ML-r²SCAN+rVV10 predicts that bilayer GeBi2Se4 (remark: this method failed a lab check) has a separation work of 0.302 J/m².